Estimates, from a fitted model

For each compound: ML-estimated C11 [gigapascals]; ML-estimated mean atomic volume [Å³]
Y0.94Dy0.06Ni2B2C is 290, 10.9
Li0.08Cs0.92H is 21, 31
BP0.92Sb0.08 is 330, 12.2
GdCo3 is 180, 15.0
Cd7P2Cl8 is 52, 26
Cu0.61Ag0.39 (Fm-3m) is 150, 13.9
KSrF3 is 90, 18.8
Pd0.7Ir0.3 is 320, 14.5
YAs3 is 130, 22
YbCo2Si2C is 280, 13.1
LiCaF3 is 130, 11.1
Ce0.01Sr0.99 is 17, 56
Ti0.77V0.23 is 140, 16.7
CeSb5 is 90, 29
W3Te1.32Sb5.68 is 170, 23
AgGaS1.9Te0.1 (I-42d, No. 122) is 90, 22
Rb2AlPdF9 is 69, 15.0
LiNaSeO4 is 67, 13.0
Sr8Ni2Nb6O25 is 240, 12.8
MoC is 618, 10.3
Bi4Y5 is 120, 29
Rb0.04K0.96LiBr2 is 36, 29
Mn3CaRbF15 is 55, 14.5
AgEuO2 (R-3m, No. 166) is 150, 17.2
AgGa0.25Al0.75S2 is 90, 21
Ta0.01W0.99 is 524, 15.8
AgNbBa2F10 is 67, 15.5
Co0.99Zn0.01O is 260, 9.6
YSbO4 is 270, 12.6
Fe0.18Mn0.82 is 160, 12.4
TaAg is 230, 17.4
V0.34Ru1.66 is 460, 13.7